Machine-learning estimates for real and hypothetical materials (not calculations)

[an ML model of a dielectric-dependent hybrid + SOC] β-Ga2O3/β-Al0.5In0.5GaO3 on β-AlGaO3(001) (remark: this method failed a lab check): valence band discontinuity ΔEv (positive if higher in β-Ga₂O₃) = -0.33 eV
[an ML model of a dielectric-dependent hybrid + SOC] CaHfO₃/BaₓSr₁₋ₓHfO₃ (x = 0.5), (001) orientation, at the in-plane lattice constant of Y₀.₅Bi₀.₅ScO₃ (remark: this method failed a lab check): valence band discontinuity ΔEv (positive if higher in CaHfO₃) = 0.10 eV
[an ML model of a dielectric-dependent hybrid + SOC] K₀.₅Na₀.₅Nb₀.₅Sb₀.₅O₃/KTaO₃, (001) orientation, at the in-plane lattice constant of BaSnO₃ (remark: this method failed a lab check): valence band discontinuity ΔEv (positive if higher in K₀.₅Na₀.₅Nb₀.₅Sb₀.₅O₃) = -0.17 eV
[an ML model of a dielectric-dependent hybrid + SOC] β-Ga₂O₃/β-AlGaO₃, (2̄01) orientation, at the in-plane lattice constant of β-Al₀.₇₅In₀.₅Ga₀.₇₅O₃ (remark: this method failed a lab check): valence band discontinuity ΔEv (positive if higher in β-Ga₂O₃) = 0.16 eV
[an ML model of a dielectric-dependent hybrid + SOC] NaSbO₃/PbTiₓGe₁₋ₓO₃ (x = 0.25), (001) orientation, at the in-plane lattice constant of K₀.₅Na₀.₅NbO₃ (remark: this method failed a lab check): valence band discontinuity ΔEv (positive if higher in NaSbO₃) = -1.66 eV
[an ML model of a dielectric-dependent hybrid + SOC] β-AlIn0.5Ga0.5O3/β-Al1.5Ga0.5O3 on β-Al0.25Ga1.75O3(010) (remark: this method failed a lab check): valence band discontinuity ΔEv (positive if higher in β-AlIn₀.₅Ga₀.₅O₃) = 0.12 eV
[an ML model of a dielectric-dependent hybrid + SOC] KNbO3/KTa0.75Sb0.25O3 on KTaO3(001) (remark: this method failed a lab check): valence band discontinuity ΔEv (positive if higher in KNbO₃) = 0.39 eV
[an ML model of a dielectric-dependent hybrid + SOC] K₀.₅Na₀.₅Ta₀.₅Sb₀.₅O₃/K₀.₅Ag₀.₅Ta₀.₅Nb₀.₅O₃, (001) orientation, at the in-plane lattice constant of PbZr₀.₅Ti₀.₅O₃ (remark: this method failed a lab check): valence band discontinuity ΔEv (positive if higher in K₀.₅Na₀.₅Ta₀.₅Sb₀.₅O₃) = -0.67 eV